Estimates, from a fitted model

Columns: ML-estimated thermal conductivity k [W m⁻¹ K⁻¹]; ML-estimated volume per atom [Å³]; ML-estimated polycrystalline shear modulus [GPa]
S3Si: 4.0 24 9.0
Ca0.62Cu0.38F2: 3.3 12.9 38.2
AsMnSe3: 3.4 24 17.8
SnTb4Te4: 1.2 32 27.2
Bi2YbZn2: 1.9 27 19.4
B5Dy3O12: 7.3 9.9 102
NaYSe2: 3.1 25 26.3
RhSbTi: 14 18.6 58
Mg2Ge0.42Si0.58: 4.0 21 47.4
BiN: 9 17.9 50
PbSn0.1Ti0.9Fe0.009O3: 2.0 12.9 46.3
LaO7Si2Y: 2.4 13.0 52
KCdSb: 1.6 32 14.0
Al0.2AsIn0.8: 6.8 27 30.9
Sn0.94In0.06O2: 48 11.9 96
Br6GeRb4: 0.42 37 6.3